| Formula | Symmetry | Case | Functional | Surface energy per unit area [J m⁻²] |
|---|---|---|---|---|
| Na3Bi2ScSe6 | C2/m | (201) surface | ML-r2SCAN+rVV10 | 0.51 |
| CaRh3SnSi (10-11) surface | No. 187 | - | ML-r2SCAN | 1.54 |
| Hf2Zr4Si3N12 (110) surface | No. 55 | - | ML-r2SCAN | 1.77 |
| SrLaMgSbO6 (101) surface | No. 4 | - | ML-r2SCAN | 1.46 |
| CaScAs (110) surface | No. 139 | - | ML-r2SCAN+rVV10 | 0.93 |
| Zr3Au4Bi2Sb2 (001) surface | No. 121 | - | ML-r2SCAN | 1.01 |
| Zr5WCrC5 (100) surface | No. 65 | - | ML-r2SCAN | 1.85 |
| Na4SnSi2Se6 (101) surface | No. 130 | - | ML-r2SCAN | 0.26 |